Estimates for ideal, clean interfaces

Compound, Theory, Remark, Interfacial work of separation [J m-2]
RuAl(110) on CoSi(110) (FeSi structure), ML-estimated r2SCAN+rVV10, "this method has passed no lab check, and failed one on pairs that react", 3.79
Ga (001) (Cmce)/DyCl3 (010) (Cmcm) stack, ML-estimated r2SCAN+rVV10, this method failed a lab check: work of separation, 0.3
HfTe5 (010) (Cmcm)/NdPdBi (110) (F-43m) stack, ML-estimated r2SCAN+rVV10, this method failed a lab check: work of separation, 0.88
P6/mmm YSi2(10-10) on R-3m MoB2(01-12), ML-estimated r2SCAN+rVV10, -, 2.87
Ti3Al (0001) (P63/mmc)/V (110) (Im-3m) stack, ML-estimated r2SCAN+rVV10, -, 4.75
NiAl (110) (Pm-3m)/NiS (11-20) (R3m) stack, ML-estimated r2SCAN+rVV10, -, 1.91
ZrSiS (001) (P4/nmm)/FeNi3 (100) (Pm-3m) stack, ML-estimated r2SCAN+rVV10, -, 2.57
Pnma PbCl2(100) on P42/mnm GeO2(100), ML-estimated r2SCAN+rVV10, -, 0.48
Ca (110) (Fm-3m)/As (0001) (R-3m) stack, ML-estimated r2SCAN+rVV10, -, 1.97
SrPd2 (100) (Fd-3m)/AuZn (111) (Pm-3m) stack, ML-estimated r2SCAN+rVV10, -, 2.61
Pb(111) on PtSi(111) (MnP structure), ML-estimated r2SCAN+rVV10, "this method has passed no lab check, and failed one on pairs that react", 1.46
Ta-ended TaN (0001) (ε-TaN structure)/In (101) interface, ML-estimated r2SCAN+rVV10, "this method has passed no lab check, and failed one on pairs that react", 3.48
Ba3Nb2O8 (01-12) (R-3m)/CuAlS2 (101) (I-42d) stack, ML-estimated r2SCAN+rVV10, -, 1.23
Ti5Se4 (110) (I4/m)/Al (111) (Fm-3m) stack, ML-estimated r2SCAN+rVV10, -, 1.06
LaRh2 (110) (Fd-3m)/K3AuO (110) (Pm-3m) stack, ML-estimated r2SCAN+rVV10, this method failed a lab check: work of separation, 1.67
Ni(111) on N-ended TaN(0001) (tungsten carbide structure), ML-estimated r2SCAN+rVV10, "this method has passed no lab check, and failed one on pairs that react", 3.66